Predictions of a model fitted to DFT for possibly hypothetical materials.

ML-r²SCAN run on Zn2GaBi3 (P-4m2) finished: plasma frequency ωp = 4.65 eV
ML-r2SCAN+rVV10 with HSE06 band edges run on RbNaTe (#123), native Na interstitial (remark: further charges may be stable) finished: (+/0) level relative to the valence band maximum = 2.77 eV
ML-HSE06 run on Cs2PbTe4 (Pnma) finished: estimated energy band gap = 1.06 eV
ML-r2SCAN+rVV10 run on (001)-oriented CuPd9Au2Se2 surface (#1) finished: workfunction = 5.15 eV
ML-r²SCAN run on RbAuF4 (#140) finished: static dielectric constant = 4.20
ML-r²SCAN run on PdAgAl2 (P4/mmm), (112) surface finished: workfunction = 4.55 eV
ML-r2SCAN+rVV10 run on Re(0001) on top of SrO(001) (rock salt type) (remark: this method failed a lab check) finished: work of separation = 1.00 J/m^2
ML-r²SCAN run on V5B6 (#65) (remark: without LO-TO splitting) finished: top zone-centre optical mode = 893 cm-1
ML-r2SCAN+rVV10 run on cubic KBr(100) covered by cubic FeCo(110) (remark: this method failed a lab check) finished: work of separation = 0.44 J/m^2
ML-r2SCAN+rVV10 run on (HfO2)0.817(Lu2O3)0.183 glass (remark: a learned potential made the glass) finished: elastic modulus = 140 GPa
ML-r²SCAN run on CaYInGa4Sn (#146) finished: plasma frequency ωp = 4.12 eV
ML-r2SCAN+rVV10 run on Pr2USe5 (#62) finished: formation energy from the elements = -2.02 eV/atom
ML-r²SCAN run on Cd2CaOsO6 (#225) finished: incompressibility = 144 GPa
ML-r²SCAN run on (118)-oriented Ta2WNi9 surface (#139) finished: surface energy = 2.67 J/m^2
ML-r2SCAN+rVV10 run on Sr2BaTe3 (#164) finished: effective mass of holes = 0.66 m₀
ML-r2SCAN+rVV10 with HSE06 band edges run on Fm-3m HfO2(110) on P21/c SrBiO3(10-1) finished: VBM of HfO2 relative to SrBiO3 = -1.55 eV